Machine-learning estimates, not calculations

When Nb incorporated on the Al sublattice neighboring Ga incorporated on the N sublattice in wurtzite aluminum nitride is calculated with ML-estimated HSE06 (remark: shallow levels aren't counted), the ε(2-/1-) − Ev is 5 eV.